Output of a DFT surrogate for materials that may not exist (not simulated directly)

an ML model of a learned potential gives a-As$_{17}$Ge$_{14}$Ga$_8$S$_{61}$ a mass per unit volume of 2.91 g/cc.

ML-r²SCAN+rVV10 predicts that Ti$_5$Si$_3$(10$\bar{1}$0)/MgO(100) (remark: this method failed a lab check) has a work of separation of 1.29 J/m2.

ML-r²SCAN+rVV10 predicts that the (0001) surface of Sc$_2$WO$_6$ [P$\bar{3}$1m] has an ionisation energy of 8.46 eV.

ML-DFT (r2SCAN) gives a neutral iron-site vacancy in Co$_2$FeW [Fm$\bar{3}$m] (Fe-rich regime) an energy of formation of 1.66 eV.

an ML model of a dielectric-dependent hybrid + spin-orbit coupling gives the PbZrO$_3$–KNbO$_3$ heterointerface, coherently strained to (001)-oriented SrTiO$_3$ (remark: this method failed a lab check) a conduction band step from PbZrO$_3$ to KNbO$_3$ of -1.22 eV.

ML-DFT (r2SCAN) predicts that amorphous Ge15Sb11Ni38S36 (remark: a learned potential made the glass) has a static relative permittivity ε$_r$ of 17.8.

ML-DFT (r2SCAN) predicts that the YIr/Si(001) contact, with segregated Te has an areal energy density of the interface of -0.07 J/m2.

ML-hybrid DFT (HSE06) gives GdSi$_3$N$_5$ [P2$_1$2$_1$2$_1$] an electronic dielectric constant of 4.66.

an ML model of a dielectric-dependent hybrid + spin-orbit coupling gives the AlGaO$_3$–LaSc$_{0.75}$Y$_{0.25}$O$_3$ heterointerface, coherently strained to (001)-oriented PbHf$_{0.75}$Ti$_{0.25}$O$_3$ (remark: this method failed a lab check) a conduction band step from AlGaO$_3$ to LaSc$_{0.75}$Y$_{0.25}$O$_3$ of 1.19 eV.

ML-DFT (r2SCAN) gives K2FeNb5O15 [P4/mbm] a K$_0$ of 187 GPa.

ML-DFT (r2SCAN) gives a-Zr$_7$Se$_{74}$Te$_{19}$ (remark: a learned potential made the glass) a static relative permittivity ε$_r$ of 15.4.

ML-r²SCAN+rVV10 predicts that RuGeS3 [P63/m] has a formation energy per atom of -0.44 eV/atom.